Estimates for ideal, clean interfaces

| Compound | Theory | Remark | Work of separation [J m-2] |
|---|---|---|---|
| film of NbIr (110) (P4/mmm) on Si (100) (Fd-3m) | surrogate r²SCAN+rVV10 | this method failed a lab check: work of separation | 4.94 |
| P21212 Pd7Se4(010) on P-3m1 CaZn2P2(0001) | surrogate r²SCAN+rVV10 | this method failed a lab check: work of separation | 1.53 |
| Fm-3m BaF2(111) on Fm-3m CdF2(110) | surrogate r²SCAN+rVV10 | - | 0.89 |
| film of MoP (0001) (P-6m2) on Co2FeAl (100) (Fm-3m) | surrogate r²SCAN+rVV10 | - | 5.16 |
| Pm-3n Nb3Te(111) on Im-3m Ta(111) | surrogate r²SCAN+rVV10 | - | 4.35 |
| Ta (110)–N-terminated Ti3AlN (001) interface | surrogate r²SCAN+rVV10 | this method has passed no lab check, and failed one on pairs that react | 3.81 |
| Ta (110)–RuSi (110) interface | surrogate r²SCAN+rVV10 | this method has passed no lab check, and failed one on pairs that react | 4.56 |
| film of HfMo2 (110) (Fd-3m) on BaAgP (10-10) (P6_3/mmc) | surrogate r²SCAN+rVV10 | this method failed a lab check: work of separation | 2.28 |
| film of PbTi3O7 (001) (P2_1/m) on GaSe (0001) (P-6m2) | surrogate r²SCAN+rVV10 | - | 0.38 |
| film of Ta2C (0001) (P-3m1) on TiB2 (0001) (P6/mmm) | surrogate r²SCAN+rVV10 | - | 7.89 |
| Fm-3m SrF2(111) on P-3m1 Nd2O2Se(0001) | surrogate r²SCAN+rVV10 | - | 1.43 |
| TiAl (101)–YSi (111) interface | surrogate r²SCAN+rVV10 | this method has passed no lab check, and failed one on pairs that react | 2.39 |